1. zirconium ditelluride contact to platinum ditelluride monolayer: ML-r2SCAN+rVV10 unrelaxed work of separation W_sep 0.26 J m⁻²